Machine-learning estimates, not calculations

| Formula | Case | Functional | Binding energy (positive if they attract) (La_Hf(-1) + Cr_i(-1) → La_Hf–Cr_i(-2)) [eV] |
|---|---|---|---|
| baddeleyite-type HfO2 | La at the Hf position next to the Cr interstitial | ML-predicted HSE | 0.14 |